Task: estimate the ML-DFT-r2SCAN result for a cubic Li<sub>6</sub>NBr<sub>3</sub>(110) slab (#225).
Answer: ionization potential 4.20 eV

Task: estimate the ML-r2SCAN with HSE06 band edges result for interstitial Cu in hexagonal BN (#186) (remark: further charges may be stable).
Answer: (+1/0) thermodynamic transition level above the valence band edge 4.79 eV

Q: What does ML-DFT-r2SCAN give for a tetragonal BaCa<sub>3</sub>B<sub>8</sub>As<sub>8</sub>(112) slab (#129)?
A: The work function is 3.95 eV.

Task: estimate the ML-DFT-r2SCAN result for tetragonal Sc<sub>2</sub>Cu<sub>2</sub>Sn<sub>2</sub>HgO<sub>11</sub> (#81).
Answer: electron effective mass m* 5.0 mₑ

Q: What does ML-DFT-r2SCAN give for trigonal Sc<sub>7</sub>In<sub>2</sub>B<sub>10</sub>Sb (#156)?
A: The formation energy from the elements is -0.81 eV/atom.

Task: estimate the ML-DFT-r2SCAN result for Mg4Zn2As3Pd24 (P2/m).
Answer: plasma frequency ω<sub>p</sub> 3.29 eV

Q: What does an ML model of a learned potential give for Ga<sub>0.09</sub>As<sub>0.21</sub>Se<sub>0.51</sub>S<sub>0.19</sub> glass?
A: The mass per unit volume is 3.96 g/cm3.

Task: estimate the ML-r2SCAN+rVV10 with HSE06 band edges result for a tetragonal Ba<sub>2</sub>ZrO<sub>4</sub> (001)/cubic RbH (100) stack, coincidence cell 3.
Answer: valence band discontinuity ΔE<sub>v</sub> (positive if higher in Ba<sub>2</sub>ZrO<sub>4</sub>) -0.28 eV

Q: What does ML-r2SCAN+rVV10 with HSE06 band edges give for P-3m1 HfTe2(0001) on P63/m Ba4Ta2O9(0001) (remark: this method failed a lab check)?
A: The electron injection barrier is 4.88 eV.

Q: What does ML-r2SCAN+rVV10 with HSE06 band edges give for an Ir atom occupying a Si lattice site in monoclinic SiSeO (#14) (remark: further charges may be stable)?
A: The (+1/0) thermodynamic transition level above the valence band edge is 1.02 eV.

Task: estimate the ML-DFT-r2SCAN result for the Fe<sub>3</sub>Bi–a-Al<sub>2</sub>O<sub>3</sub> interface, interfacial oxygen 4.5 nm⁻² (remark: a learned potential made the glass; this method failed a lab check).
Answer: gate electrode EWF 4.95 eV

Q: What does ML-r2SCAN with hybrid band edges give for a-Sn<sub>0.8</sub>Mg<sub>0.2</sub>O<sub>1.8</sub> on top of GaN (remark: a learned potential made the glass; this method failed a lab check)?
A: The conduction band discontinuity ΔE<sub>c</sub> (positive if higher in Sn<sub>0.8</sub>Mg<sub>0.2</sub>O<sub>1.8</sub>) is -0.93 eV.

Q: What does an ML model of the study of a defect (r2SCAN+rVV10, against HSE06's band edges) give for interstitial F in Te2AsPSe (Cc) (remark: further charges may be stable)?
A: The E<sub>f</sub>(defect) at E<sub>F</sub> = (E<sub>V</sub> + E<sub>C</sub>)/2 for the most favorable chemical potentials is 0.90 eV.

Q: What does ML-r2SCAN+rVV10 with HSE06 band edges give for a cubic CaF<sub>2</sub> (111)/rhombohedral KLaTe<sub>2</sub> (10-14) stack?
A: The valence band discontinuity ΔE<sub>v</sub> (positive if higher in CaF<sub>2</sub>) is -5.36 eV.

Q: What does ML-DFT-r2SCAN give for tetragonal SrY<sub>2</sub>Zr<sub>2</sub>In<sub>3</sub>S<sub>2</sub>N<sub>7</sub> (#99)?
A: The electron effective mass m* is 0.30 mₑ.

Task: estimate the ML-r2SCAN+D3 result for As<sub>0.41</sub>Sb<sub>0.09</sub>Se<sub>0.29</sub>S<sub>0.21</sub> glass (remark: a learned potential made the glass).
Answer: predicted E<sub>g</sub> (without band tails) 1.68 eV